ZrTe2 contact to monolayer PtTe2 / ML-r2SCAN+rVV10 / ideal work of separation (unrelaxed) 0.26 J/m2
NiSi2 (111) contact to monolayer HfS2 / ML-r2SCAN+rVV10 / ideal work of separation (unrelaxed) 0.51 J/m2
Au (110) contact to monolayer ZrS3 / ML-r2SCAN+rVV10 / ideal work of separation (unrelaxed) 0.71 J/m2
Cu (111) contact to monolayer ZrS3 / ML-r2SCAN+rVV10 / ideal work of separation (unrelaxed) 1.50 J/m2